NdAl2Bi2BrN2O12 (P-1) by ML-HSE06 => optical permittivity ε_opt 3.79
CaSb₄Te₇ (P3̄m1) by ML-r2SCAN => clamped-ion permittivity ε_∞ computed with the r2SCAN functional 24.3